# Learned estimates of DFT results for possibly hypothetical materials

We ran ML-r²SCAN on BeZn7Se8 [No. 216] (300 K) and found that its k_L (no isotope scattering) is 14.6 W/m·K.
We ran ML-r²SCAN on the (100) W2VO8 surface [No. 12] and found that its ionization potential is 7.04 eV.
We ran ML-r²SCAN on TiCaO3 [No. 57] and found that its α_V/3 at 300 K is 11.1 ppm/K.
When Ti2Bi3 [C2/m] is calculated with ML-r²SCAN, the ħω_p is 2.23 eV.
When K4Cs2Se3O12 [No. 2] is calculated with ML-r2SCANh, the low-frequency dielectric constant is 7.1.
When the SnSb2Te4(0001) (R-3m)/CuGaTe2(110) (I-42d) interface is calculated with ML-r2SCAN+rVV10 (remark: this method failed a lab check), the work of interfacial separation is 0.25 J m⁻².
We ran ML-r²SCAN on Ta2BiYCa4O12 [No. 4] and found that its lattice contribution to the thermal conductivity at 300 K (directional average, single isotope per element, r2SCAN + BTE) is 2.04 W/m·K.
We ran ML-RPBE on the (001) surface of Rh4GeZn [Pnma] and found that its RPBE E_ad(CO) is -1.70 eV.
When Ba2SrY3P6Pt6 [No. 10] is calculated with ML-r²SCAN, the ħω_p is 3.10 eV.
We ran ML-r2SCAN+rVV10 on the W(100) (Pm-3n)/Ga2Te5(100) (I4/m) interface (remark: this method failed a lab check) and found that its work of interfacial separation is 2.58 J m⁻².
When Na2O(110) with a CoAl(110) overlayer is calculated with ML-r2SCAN+rVV10 with HSE06 band edges, the E_c − E_F at the interface is 0.50 eV.
When TaOBr3 [No. 11] is calculated with ML-r²SCAN, the G is 11.1 GPa.
When melt-quenched amorphous silicon lanthanum oxynitride (La/(Si+La) = 0.46, N/(N+O) = 0.3) is calculated with ML-HSE06 (remark: a learned potential made the glass), the predicted gap with tail states is 4.26 eV.
We ran ML-r²SCAN on Cd in Au at 650 K and found that its grain boundary segregation free energy is -0.23 eV.
We ran ML-r²SCAN on the (10-14) surface of MnIrSi2 [R3] and found that its specific surface energy is 1.77 J m⁻².
We ran ML-r²SCAN on Al5PtHf [No. 123] and found that its predicted band-gap energy is 0.00 eV.
We ran ML-RPBE on the (21-31) surface of Zr3TiN4 [R-3m] and found that its E_ads(O) from RPBE is -1.33 eV.
When the (110) Ra6Ge3Te8Se4 surface [No. 40] is calculated with ML-r²SCAN, the specific surface energy is 0.32 J m⁻².
When MnMgScGeO6 [No. 7] is calculated with ML-r2SCAN+U (remark: without LO-TO splitting), the maximum zone-center phonon frequency (no LO-TO splitting) is 757 cm⁻¹.
When the (001) surface of Rb30H28Co2N6Se10 [P-1] (from the bulk band edges) is calculated with ML-r2SCAN+rVV10, the ionization potential is 2.79 eV.
When ordered Mg0.5Zn0.5ZrAl3N5 [No. 5] is calculated with ML-SCAN, the predicted band-gap energy is 2.62 eV.
When LiBa4Pu3O12 [C2/m] is calculated with ML-r2SCAN+U and HSE06, the electronic dielectric constant is 4.34.
We ran ML-r2SCAN+rVV10 on Ni3KGe5 [No. 191] and found that its incompressibility is 58 GPa.
When neutral V_Sr in ScSr2 [No. 62] (Sr-rich growth conditions) is calculated with ML-r²SCAN, the defect formation energy is 1.13 eV.